These calculated values have been blurred a little, so none is exact.

For phosphorus interstitial migration in zinc-blende ZnTe (F-43m, -1 charge state) (remark: The final single points moved r2SCAN's barrier by -0.15 eV, so it depends on the k-points, or on which electronic state a run finds), we find the approximate HSE06 migration barrier (at least along [1 0 -1]) to be 0.71 eV.
Approximate r2SCAN predicts the solute-vacancy binding energy (positive if they attract) for diffusion of tantalum-site manganese via tantalum vacancies in bcc Ta (Im-3m) to be about 0.3 eV.
For the metastable transition level below conduction band (+2/+1) of the N<sub>O</sub>–H<sub>i</sub> pair in HfSiO<sub>4</sub> (I4<sub>1</sub>/amd), approximate HSE06 yields about 5.66 eV.
Based on approximate r2SCAN, the transition level above valence band (+2/+1) for Al on Ge's site next to a vacancy of O in α-quartz GeO2 (P3121) (remark: a lower state of Al_Ge–v_O(+2) may be missing) is estimated at 0.21 eV.
Next is the Y<sub>Ge</sub>–Y<sub>Ge</sub> pair in alpha-quartz GeO<sub>2</sub> (remark: Y_Ge–Y_Ge(-2) has rearranged away from the named sites), where approximate HSE06 puts the metastable transition level above valence band (-1/-2) at about 2.5 eV.
